Estimates, from a fitted model

Columns: ML-estimated high-frequency dielectric constant; ML-estimated melting point [K]; ML-estimated volume per atom V₀ [Å³]
F4 Se1 is 2.45, 250, 15.7
RbCo3Br7 is 3.49, 775, 28
Pr1 Rb1 Se3 Zn1 is 5.2, 1385, 30
rhombohedral Al1 Bi1 Se3 [R-3m, #166] is 10.6, 1058, 26
In6Se4NiS6 is 6.9, 1191, 24
NaYCl4 is 2.72, 836, 27
Mg1 O3 Zr1 is 3.85, 2349, 11.2
Eu1 S2 Sn1 is 9.1, 1394, 25
Al0.9In0.1N is 4.34, 2378, 10.9
K3ZnF5 is 1.96, 1032, 16.4
cubic Cu1 Li2 S8 Sn3 [Fd-3m, #227] is 6.9, 1050, 20
O8 Pb2 Se3 is 4.22, 842, 15.8
H6 Na1 V1 is 3.65, 647, 9.0
S4 Yb2 Zn1 is 5.4, 1749, 23
O5 Te2 Zn1 is 4.32, 996, 14.7
ordered Cs4.5K0.5Fe3F14 is 2.27, 894, 18.4